Estimated by a model fitted to DFT

At the surrogate r2SCAN+rVV10 level, a Ta2Ni (110)/ScPt3 (111) junction shows a work of separation W_sep of 5.1 J m-2. According to surrogate r2SCAN+rVV10, In (101) deposited on β-silicon nitride-type Si3N4 (0001) (remark: this method failed its lab check) has a work of separation W_sep of 0.9 J m-2. According to surrogate r2SCAN+rVV10, a MgH2 (110)/LaOF (001) junction has a work of separation W_sep of 1.2 J m-2. At the surrogate r2SCAN+rVV10 level, Fd-3m Bi2Ru2O7(110) on I41/amd TiO2(101) (remark: this method failed a lab check: work of separation) shows a work of separation W_sep of 1.3 J m-2.